Estimates, from a fitted model

Table. ML-estimated bulk modulus B [GPa].
Be0.94Cd0.06S is 100
hexagonal Mo3N4 (space group P63/m) is 275
C2P3 is 16.9
Sr0.92Sn0.94Sb11.06Pd4 is 75
Ba3S4 is 39.6
Mo2.36Re2.64Si3 is 269
Yb(HO)3 is 71
Cd2Ge is 59